{"formula": "monolayer SnS2 on TaC(100)", "xc": "ML-r2SCAN+rVV10 with HSE06 band edges", "remark": "this method failed a lab check", "Schottky barrier height for electrons [eV]": 0.14}
{"formula": "PtTe2/1L-GaTe junction", "xc": "ML-r2SCAN+rVV10 with HSE06 band edges", "remark": "this method failed a lab check", "Schottky barrier height for electrons [eV]": 0.79}
{"formula": "Al(111)/1L-SnO junction", "xc": "ML-r2SCAN+rVV10 with HSE06 band edges", "remark": "this method failed a lab check", "Schottky barrier height for electrons [eV]": 1.57}
{"formula": "TiN(100)/1L-TiS3 junction", "xc": "ML-r2SCAN+rVV10 with HSE06 band edges", "remark": "this method failed a lab check", "Schottky barrier height for electrons [eV]": 0.08}
{"formula": "TaC(100)/1L-GaSe junction", "xc": "ML-r2SCAN+rVV10 with HSE06 band edges", "remark": "this method failed a lab check", "Schottky barrier height for electrons [eV]": 0.38}
{"formula": "Ru(11-20)/1L-MoSSe (Se side down) junction", "xc": "ML-r2SCAN+rVV10 with HSE06 band edges", "remark": "this method failed a lab check", "Schottky barrier height for electrons [eV]": 1.02}
{"formula": "PtTe/1L-MoSSe (S side down) junction", "xc": "ML-r2SCAN+rVV10 with HSE06 band edges", "remark": "this method failed a lab check", "Schottky barrier height for electrons [eV]": 0.55}
{"formula": "AuIn2(111)/1L-PtS2 junction", "xc": "ML-r2SCAN+rVV10 with HSE06 band edges", "remark": "this method failed a lab check", "Schottky barrier height for electrons [eV]": 0.81}